Compound  Space group  Case  Method  Ionization energy [eV]
K2CaP2O7(101) surface  P21/c  from the bulk band edges  ML-r²SCAN  5.5
CaV2O6 (calcium metavanadate)  P42/mnm  (110) face, from the bulk band edges  ML-r²SCAN  6.8